Surrogate-model predictions

- zinc-blende InP, silicon substituting for phosphorus next to a sodium interstitial: ML-HSE06 neutral-state association energy 1.79 eV
- bulk 2H-WSe2, interstitial Cu next to interstitial K: ML-predicted HSE06 (remark: shallow levels aren't counted) transition level above valence band (+1/0) 1.35 eV
- LaAlO3 (R-3c), S atom at an interstitial site with charge -2, rhombohedral: estimated r2SCAN migration enthalpy 1.27 eV
- BAs, interstitial Mn [+3], zinc-blende: estimated r2SCAN rate-limiting migration barrier 2.07 eV
- 2H-MoS2, O atom occupying a S site beside Hf at a Mo site: ML-HSE06 binding energy of the 0 complex 0.56 eV
- ZrSiO4 (I41/amd), Se migration by the vacancy mechanism, zircon-type, on O's site, paired with a vacancy of O, charge -2: ML-predicted r2SCAN hopping barrier for long-range diffusion 4.29 eV
- SiC (P63mc), Co_C bound to a nearest-neighbour C vacancy [+1], 4H: surrogate HSE06 rate-limiting migration barrier 4.63 eV
- zinc-blende SiGe, Cr_Si-H_i pair, an ordered alloy: ML-estimated HSE06 binding energy for all-neutral constituents 0.77 eV
- HfZrO4 (Pc), vacancy on the O site paired with a Cr interstitial, an ordered alloy: ML-HSE06 (remark: shallow levels aren't counted) ε(-2/-4) above the valence band maximum 5.49 eV
- wurtzite AlN, Fe on Al's site next to Li on Al's site: ML-estimated HSE06 binding energy, neutral complex from neutral partners 0.4 eV
- monoclinic HfO2, nearest-neighbor pair of a Be interstitial and a Ti_Hf substitution: surrogate HSE06 (remark: shallow levels aren't counted) transition level above valence band (+2/+1) 3.01 eV
- wurtzite ZnO, Zn_i-Zn_i complex: ML-predicted HSE06 (remark: shallow levels aren't counted) transition level above valence band (+4/+2) 1.99 eV
- alpha-GaN, Cd substituting for Ga next to La occupying one Ga site: estimated HSE06 (remark: shallow levels aren't counted) ε(0/-1) above the valence band maximum 0.77 eV
- rock-salt MgO, Se_O with a neighbouring V_O in the +2 charge state: ML-predicted HSE06 hopping barrier for long-range diffusion 2.71 eV
- wurtzite BeO, O vacancy beside Na at a Be site: ML-estimated HSE06 association energy for Na_Be(-1) + v_O(-2) → Na_Be–v_O(-3) 0.47 eV
- ZrO2, +2 state of W_int, tetragonal: ML-r2SCAN kinetic barrier to long-range diffusion 2.03 eV
- rutile SnO2, 0 state of S atom at an interstitial site: ML-estimated r2SCAN migration barrier 0.83 eV
- β-Ga2O3, As occupying one Ga site directly beside P on the Ga sublattice: ML-HSE06 (remark: shallow levels aren't counted) energy of the +2/0 transition below the conduction band bottom 0.5 eV
- C (Fd-3m), one B atom in place of a host C atom paired with a single In atom replacing C at nearest-neighbour distance: estimated HSE06 complex binding energy for total charge 0 2.4 eV
- zinc-blende ZnTe, single Hf atom replacing Zn with a single Sn atom replacing Zn as its nearest neighbour: surrogate HSE06 (remark: shallow levels aren't counted) ε(+4/+2) − E_V 0.31 eV
- rutile TiO2, Si interstitial in charge state +2: ML-predicted r2SCAN kinetic barrier to long-range diffusion 1.19 eV
- tetragonal SrTiO3, substitutional Sn on the Sr site next to Zr occupying one Ti site: estimated HSE06 binding energy (positive if they attract) (Sn_Sr(+2) + Zr_Ti(0) → Sn_Sr–Zr_Ti(+2)) -0.02 eV
- theta-Al2O3, Y on Al's site next to interstitial Na: ML-predicted HSE06 binding energy (positive if they attract) (Y_Al(0) + Na_i(+1) → Y_Al–Na_i(+1)) 0.16 eV
- sinoite (Si2N2O), complex of substitutional Cl on the N site and Be occupying one Si site at nearest-neighbour separation: surrogate HSE06 binding energy (positive if they attract) (Be_Si(-2) + Cl_N(+2) → Be_Si–Cl_N(0)) 4 eV
- Si-I, Mn interstitial next to one H atom in an interstitial position: surrogate HSE06 binding energy (attraction positive) for H_i(0) + Mn_i(+1) → H_i–Mn_i(+1) 1.93 eV
- cubic Sc2O3, vacancy on the Sc site next to a Fe_i interstitial: estimated HSE06 complex binding energy with E_F at mid-gap 3.19 eV
- bixbyite In2O3 (Ia-3), 1NN complex of the F_O substitutional defect with a single K atom replacing In: ML-predicted HSE06 (remark: shallow levels aren't counted) ε(+1/0) referenced to the valence band edge 0.62 eV
- zinc-blende GaSb, Ni_Ga-Si_Sb pair: ML-estimated HSE06 pair binding energy (Ni_Ga(-1) + Si_Sb(-1) → Ni_Ga–Si_Sb(-2)) -0.31 eV
- hafnon, HfSiO4, C on Si's site next to Cd on Hf's site: estimated HSE06 (remark: shallow levels aren't counted) -1/-2 thermodynamic level below the CBM 5.43 eV
- zinc-blende ZnSe, +3 state of In on interstitial sites: estimated r2SCAN hopping barrier for long-range diffusion 1.29 eV
- Si3N4 (P63/m), P migration by the interstitial mechanism, β-phase, charge +3: ML-HSE06 migration barrier 0.67 eV
- alpha-quartz SiO2 (P3221), I replacing an O atom next to substitutional O on the Si sublattice: ML-HSE06 binding energy (positive if they attract) (I_O(+1) + O_Si(+1) → I_O–O_Si(+2)) 1.85 eV